Properties predicted by machine learning.

When a-Y-S-Al (28 at.% S and 23 at.% Al, balance Y) is calculated with ML-r²SCAN+rVV10 (remark: a learned potential made the glass), the density is 4.3 g/cm³.

When amorphous As67Sn18Ga15 oxide is calculated with ML-r²SCAN+rVV10 (remark: a learned potential made the glass), the density is 4.5 g/cm³.

When amorphous Si86P8Ni6 is calculated with ML-DFT-r2SCAN (remark: a learned potential made the glass), the density is 3.6 g/cm³.

When amorphous La84Zr16 oxide is calculated with ML-r²SCAN+rVV10 (remark: a learned potential made the glass), the density is 6.1 g/cm³.

When a-IGZO (Zn:In:Ga = 55:28:17) is calculated with ML-r²SCAN+rVV10 (remark: a learned potential made the glass), the density is 5.9 g/cm³.

We ran ML-r²SCAN+rVV10 on amorphous indium tin tungsten hafnium oxide (Sn/(In+Sn+W+Hf) = 0.16, W/(In+Sn+W+Hf) = 0.15, Hf/(In+Sn+W+Hf) = 0.02) (remark: a learned potential made the glass) and found that its density is 7.0 g/cm³.

We ran ML-r²SCAN+rVV10 on amorphous lanthanum aluminum silicon oxide (Al/(La+Al+Si) = 0.23, Si/(La+Al+Si) = 0.09) (remark: a learned potential made the glass) and found that its density is 5.5 g/cm³.

We ran ML-r²SCAN+rVV10 on amorphous tin aluminum zinc oxide (Al/(Sn+Al+Zn) = 0.4, Zn/(Sn+Al+Zn) = 0.12) (remark: a learned potential made the glass) and found that its density is 5.4 g/cm³.

We ran ML-r²SCAN+rVV10 on amorphous indium tin silicon hafnium oxide (Sn/(In+Sn+Si+Hf) = 0.15, Si/(In+Sn+Si+Hf) = 0.14, Hf/(In+Sn+Si+Hf) = 0.13) (remark: a learned potential made the glass) and found that its density is 6.6 g/cm³.

When amorphous Ba27Te47Se26 is calculated with ML-r²SCAN+rVV10 (remark: a learned potential made the glass), the density is 5.4 g/cm³.

When a-Te-Ga-Sb (45 at.% Ga and 10 at.% Sb, balance Te) is calculated with ML-r²SCAN+rVV10 (remark: a learned potential made the glass), the density is 5.5 g/cm³.

When a-Ge-Ga-Se (35 at.% Ga and 21 at.% Se, balance Ge) is calculated with ML-r²SCAN+rVV10 (remark: a learned potential made the glass), the density is 5.1 g/cm³.

When amorphous hafnium zirconium silicon oxide (Hf0.68Zr0.21Si0.11O2) is calculated with ML-r²SCAN+rVV10 (remark: a learned potential made the glass), the density is 7.9 g/cm³.

When a-Ge-S-Bi (32 at.% S and 27 at.% Bi, balance Ge) is calculated with ML-r²SCAN+rVV10 (remark: a learned potential made the glass), the density is 5.2 g/cm³.

When amorphous germanium niobium tellurium titanium oxide (Nb/(Ge+Nb+Te+Ti) = 0.29, Te/(Ge+Nb+Te+Ti) = 0.19, Ti/(Ge+Nb+Te+Ti) = 0.17) is calculated with ML-r²SCAN+rVV10 (remark: a learned potential made the glass), the density is 4.4 g/cm³.

When a-Te-Si-Ge (18 at.% Si and 14 at.% Ge, balance Te) is calculated with ML-r²SCAN+rVV10 (remark: a learned potential made the glass), the density is 4.8 g/cm³.